Calculated results with some random noise added

Calculations on Sc on Ga's site next to interstitial Ga in wurtzite GaN with approximate HSE06 (remark: the host may rearrange around Sc_Ga–Ga_i(0)) yield a charge-neutral pair binding energy of -0.05 eV.
With approximate HSE06, we obtain for the Al_Hf-V_O complex in monoclinic HfO2 a stabilization energy of the pair in Al_Hf(-1) + v_O(-1) → Al_Hf–v_O(-2) of -0.16 eV.
Calculations on Sc occupying one Si site next to B occupying one C site in 4H-SiC with approximate HSE06 (remark: B_C–Sc_Si can rearrange into a lower defect) yield a fixed-charge binding energy (q = -1) of 0.66 eV.